Values estimated by a neural network for possibly hypothetical materials (not calculations):

When HfCs2IBr5 (space group I4mm) is calculated with ML-r2SCAN+rVV10 shifted to the HSE06 gap, the direct absorption coefficient at 589 nm is 0.0 per μm.
When Rh2VSc (space group P4/mmm) is calculated with ML-r²SCAN, the interband contribution to ε_2 at 2 eV is 23.9.
When CuLaCa3 (space group Pmmn) is calculated with ML-r²SCAN, the average interband ε₂ between 800 and 2500 nm is 35.3.
We ran ML-r2SCAN+rVV10 on the ZnGa2O4 (001)–TiAl (101) interface and found that its separation between the metal and substrate slabs is 1.26 Å.
When C12H10CuN2S6 (space group Cc) is calculated with ML-r2SCAN+rVV10, the energy separation to the next valence band of the same spin is 0.014 eV.
When Sc2As3PSe10 (space group C2/m) is calculated with ML-r2SCAN+rVV10, the inverse volume compressibility is 25 GPa.
We ran ML-HSE06 + spin-orbit coupling on the junction between InAs1−xSbx (x = 0.5) and AlxGa1−xSb (x = 0.1875), strained to InAs (001) and found that its predicted band gap E_g of the second layer is 0.81 eV.
When NiCoGeO4 (space group P4_122) is calculated with ML-r2SCAN+U shifted to the HSE06 gap, the direct absorption onset at α = 1 μm⁻¹ is 4.19 eV.
When Rb2NaBe3NiF14 (space group P-1) is calculated with ML-r2SCAN+U, the stiffness coefficient c33 is 50 GPa.
When Al2In2Dy (space group P4/nmm) is calculated with ML-r²SCAN, the daylight transmission at 10 nm thickness is 14.0 %.
We ran ML-r2SCAN with HSE06 band edges on aluminum substituting for silicon (Al_Si) in Ti2La2SiO9 (space group C2/m) (at the chemical potential limit most favorable to the defect) (remark: further charges may be stable) and found that its energy of formation for net charge -1 with the electron chemical potential at the VBM is 2.83 eV.
We ran ML-r²SCAN on RhCoY3Ca (space group C2/m) and found that its logarithmic volume derivative of the magnetic moment is 1.61.